Estimates from a network trained on simulations for known or invented materials (not first-principles results)

formula	space group	case	method	remark	transition level below conduction band (+1/0) [eV]
CdGeP	C2	P vacancy	ML-HSE06	further charges may be stable	0.1
Cd$_{2}$SnSiN$_{4}$	I$\bar{4}$	substitutional iron on the cadmium site	ML-HSE06	further charges may be stable	0.6
SrBi$_{2}$O$_{4}$	C2/m	substitutional lanthanum on the strontium site	ML-HSE06	further charges may be stable	0.0
cubic antiperovskite Sr$_{3}$BiN	-	substitutional lead on the bismuth site	ML-HSE06	further charges may be stable	1.0
La2WO6	Pmn21	interstitial H	ML-DD-RSH-CAM	further charges may be stable	1.2
K2US4	I4/mmm	H interstitial (H_i)	ML-DD-RSH-CAM	further charges may be stable	0.6
Ga$_{2}$O$_{3}$	R$\bar{3}$c	substitutional germanium on the gallium site	ML-r²SCAN with HSE06 band edges	further charges may be stable	0.0
Ca3Ge4	P63/m	N on Ge's site	ML-DD-RSH-CAM	further charges may be stable	0.1
AgInSe$_{2}$	I$\bar{4}$2d	substitutional barium on the silver site	ML-HSE06	further charges may be stable	0.0
GaAl$_{3}$N$_{4}$	Pmn2$_{1}$	substitutional silicon on the aluminum site	ML-DD-RSH-CAM	further charges may be stable	0.2
Rb$_{4}$SiPd$_{3}$Se$_{33}$S$_{2}$	P2/c	substitutional chromium on the palladium site	ML-HSE06	further charges may be stable	1.3
Be$_{2}$GeSiAs$_{4}$	I$\bar{4}$	silicon vacancy	ML-r²SCAN with HSE06 band edges	further charges may be stable	1.0
InS	P$\bar{6}$m2	substitutional hydrogen on the sulfur site	ML-r²SCAN+rVV10 with HSE06 band edges	further charges may be stable	0.6
Zr$_{2}$Pt$_{2}$GaBi	I$\bar{4}$2d	substitutional tellurium on the bismuth site	ML-r²SCAN with HSE06 band edges	further charges may be stable	0.0
C20H14O2	P-1	Cl on O's site	ML-HSE06	further charges may be stable	2.2
Ca$_{2}$P$_{2}$Te$_{6}$	Ima2	substitutional bromine on the tellurium site	ML-r²SCAN+rVV10 with HSE06 band edges	further charges may be stable	0.8
Ga$_{2}$Al$_{2}$As$_{2}$O$_{9}$	Pbam	substitutional sulfur on the arsenic site	ML-r²SCAN with HSE06 band edges	further charges may be stable	2.3
LiPF6	R-3	interstitial H	ML-r²SCAN with HSE06 band edges	further charges may be stable	3.9
Sc2O3	R-3c	Mg on Sc's site	ML-HSE06	further charges may be stable	5.5
CoAsS	Pmn21	F on S's site	ML-r²SCAN with HSE06 band edges	further charges may be stable	0.4
GeSe$_{2}$	I$\bar{4}$2d	substitutional chlorine on the germanium site	ML-r²SCAN+rVV10 with HSE06 band edges	further charges may be stable	1.6
SbAsS$_{4}$	P$\bar{1}$	substitutional tin on the antimony site	ML-r²SCAN+rVV10 with HSE06 band edges	further charges may be stable	1.6
Sr3Ca2Cu2As4	P-3m1	As vacancy	ML-r²SCAN with HSE06 band edges	further charges may be stable	0.1
Rb$_{2}$O	Fm$\bar{3}$m	substitutional calcium on the rubidium site	ML-r²SCAN with HSE06 band edges	further charges may be stable	0.0
BaSe	Fm$\bar{3}$m	substitutional arsenic on the selenium site	ML-DD-RSH-CAM	further charges may be stable	2.5
InSiP$_{3}$	Pnma	substitutional oxygen on the phosphorus site	ML-DD-RSH-CAM	further charges may be stable	0.0
V$_{2}$O$_{5}$	Pmmn	substitutional nitrogen on the oxygen site	ML-DD-RSH-CAM	further charges may be stable	2.1
ZnAlON	Pmc2$_{1}$	substitutional silicon on the aluminum site	ML-HSE06	further charges may be stable	0.0
Tl2HfS3	P21/m	Sn on Tl's site	ML-HSE06	further charges may be stable	0.1
Mg$_{5}$ZnO$_{6}$	C2/m	substitutional fluorine on the oxygen site	ML-r²SCAN with HSE06 band edges	further charges may be stable	0.1
Tb$_{3}$CuGeI$_{7}$	P6$_{3}$	substitutional thallium on the terbium site	ML-DD-RSH-CAM	further charges may be stable; 4f levels left out	1.6